The numbers that follow are not calculations or measurements: all are machine-learned estimates of what the specified method would give. Some random noise has been added.

ML-r2SCAN meta-GGA puts the work of separation (relaxed, with the impurity staying on whichever surface gives the lower energy) for the Ag(001)/SrMoO<sub>3</sub>(110) (cubic perovskite type) stack with 5.3 B atoms per square nanometre between the layers (remark: not checked against measurements) at 0.8 J/m².
The entry for the Cr(110)/Y<sub>2</sub>O<sub>3</sub>(110) (bixbyite type) boundary decorated with a sheet density of 1.1e15 N atoms per cm² (remark: this method failed a lab check: a work of adhesion's change between two substrates) records the ML-r2SCAN+rVV10 relaxed work of separation (impurity left on the energetically preferred surface) as about 0.9 J/m².
What does ML-r2SCAN meta-GGA give for the work of separation of Ta(110) on ZrN(001) (rock salt type) with 1/2 ML of H trapped beneath the film (remark: not checked against measurements)? about 1.9 J/m².
Within ML-r2SCAN+rVV10, the relaxed work of separation for the Ru(0001)/Ga-terminated Ti<sub>2</sub>GaC(0001) (211 MAX type) interface after the addition of 8.8 atoms/nm² of C (remark: this method has passed no lab check, and failed one on pairs that react) comes to 3.4 J/m².
The ML-r2SCAN+rVV10 functional places the relaxed separation work (lower of the values for leaving the impurity on the film or on the substrate) for Al(001)/SrVO<sub>3</sub>(110) (cubic perovskite type) with 1.3e15 atoms/cm² of B between film and substrate (remark: this method has passed no lab check, and failed one on pairs that react) at about 1.3 J/m².
Turning to Zr-terminated ZrB<sub>2</sub>(0001) (aluminium diboride type) coated with Fe(110), with 11.5 Cl atoms per square nanometre at the boundary (remark: this method has passed no lab check, and failed one on pairs that react), the ML-r2SCAN+rVV10 relaxed adhesion energy (work per area to split the interface, minimized over which surface keeps the impurity) amounts to 0.70 J/m².
When the Ta(110)/In<sub>2</sub>O<sub>3</sub>(110) (bixbyite structure) interface after the addition of H at an areal density of 4.1 nm^-2 (remark: this method failed a lab check: a work of adhesion's change between two substrates) is treated with ML-r2SCAN+rVV10, the interfacial work of separation is 2.9 J/m².
Estimated work of separation for Re(0001) bonded to MoO<sub>2</sub>(010) (tugarinovite type) with 9.9e14 N atoms per square centimetre in between (remark: this method has passed no lab check, and failed one on pairs that react) (ML-r2SCAN+rVV10): 0.6 J/m².
Question: For RuAl(110) on HfO<sub>2</sub>(210) (polar orthorhombic hafnia structure) with H at 13.1 atoms per nm² where the two meet (remark: this method failed a lab check: a work of adhesion's change between two substrates), what is the relaxed work of adhesion in ML-r2SCAN+rVV10? Answer: 1.2 J/m².
In this work, the relaxed work of separation (cost per unit area of detaching the film, with the impurity on the more favourable face) for Pd(111) on BeO(10-10) (wurtzite type) with 1.1e15 B atoms per square centimetre between them (remark: not checked against measurements) at the ML-r2SCAN meta-GGA level is about 0.5 J/m².
Property: relaxed film-substrate work of separation; system: the interface between Sn(100) and Ga-terminated Ti<sub>2</sub>GaC(0001) (211 MAX type) containing S at a coverage of 0.30 ML (remark: this method has passed no lab check, and failed one on pairs that react); ML-r2SCAN+rVV10 value: 0.5 J/m².
The ML-r2SCAN+rVV10 prediction for the impurity-modified work of separation of the Ti(0001)-on-LaScO<sub>3</sub>(010) (orthorhombic perovskite type) interface carrying an amount of O equivalent to 0.85 ML (remark: this method failed a lab check: a work of adhesion's change between two substrates) is 2.1 J/m².
